Compound	Space group	System	Method	Remark	Result
CaO$_{8}$P$_{2}$Pt	P$\bar{3}$	-	ML-DFT-r2SCAN	-	estimated band gap 2.77 eV
Al3Sc(111) on NiSi(011) (MnP structure)	-	-	ML-r²SCAN+rVV10	this method failed a lab check	W$_{sep}$ 2.56 J m-2
(104)-oriented AgO$_{5}$TiV surface	I4/mmm	-	ML-DFT-r2SCAN	-	ionisation energy 6.68 eV
Ca2AlO3F	P4/nmm	-	ML-r²SCANh	without LO-TO splitting	highest-frequency Γ mode without LO–TO splitting 787 cm^-1
amorphous Nb38Zr34La28 oxide	-	-	ML-DFT-r2SCAN	a learned potential made the glass	static k value 23.6
cubic NbC(100) on top of cubic Cu$_{2}$O(111)	-	-	ML-r²SCAN+rVV10	this method failed a lab check	W$_{sep}$ 1.82 J m-2
K2HgMnCl6	P-1	-	ML-r²SCAN+U+rVV10 and HSE06	-	ε$_{s}$ 9.3
Fe$_{3}$Ta$_{2}$Zr	P4/mmm	-	ML-DFT-r2SCAN	-	estimated band gap 0.00 eV
SbReO6	P-421m	(201) surface	ML-r²SCAN+rVV10	-	ionisation energy 8.25 eV
Co$_{10}$P$_{3}$Si$_{3}$	P$\bar{6}$2m	-	ML-DFT-r2SCAN	-	shear modulus μ 93 GPa
Ca$_{2}$GeNi$_{2}$Si	P4mm	-	ML-r²SCAN, quasi-harmonic to first order	-	r²SCAN orientation-averaged coefficient of linear thermal expansion at 300 K 14.7 ×10⁻⁶ K⁻¹
Pd$_{3}$Se$_{8}$Ta$_{2}$	Pbam	point defect F$_\text{Se}$, optimal growth conditions for forming the defect	ML-r²SCAN with HSE06 band edges	further charges may be stable	midgap formation energy 1.23 eV